Estimates for ideal, clean interfaces

Task: estimate the ML-estimated r²SCAN+rVV10 result for SrPd5(0001) with an YB2(10-11) overlayer.
Answer: work of separation (WoS) 3.8 J m⁻²

Task: estimate the ML-estimated r²SCAN+rVV10 result for P21/c HfO2(10-1) on I41/a SrZnF4(101).
Answer: work of separation (WoS) 1.6 J m⁻²

Task: estimate the ML-estimated r²SCAN+rVV10 result for SrMg(110) with a Pb(111) overlayer.
Answer: work of separation (WoS) 1.2 J m⁻²

Task: estimate the ML-estimated r²SCAN+rVV10 result for t-HfO2(100) with a HoHg(100) overlayer (remark: this method failed a lab check: work of separation).
Answer: work of separation (WoS) 2.1 J m⁻²

Task: estimate the ML-estimated r²SCAN+rVV10 result for Pt(111) in contact with LaOBr(001) (matlockite type) (remark: this method failed a lab check: a work of adhesion's change between two substrates).
Answer: interfacial cleavage energy 0.6 J m⁻²

Q: What does ML-estimated r²SCAN+rVV10 give for RuB2(001) with a Ta2Si(211) overlayer?
A: The work of separation (WoS) is 4.5 J m⁻².

Task: estimate the ML-estimated r²SCAN+rVV10 result for Pm-3m VRh3(100) on Pm-3m TmIn3(110).
Answer: work of separation (WoS) 3.4 J m⁻²

Task: estimate the ML-estimated r²SCAN+rVV10 result for PaAs(100) with a TaSi2(0001) overlayer.
Answer: work of separation (WoS) 3 J m⁻²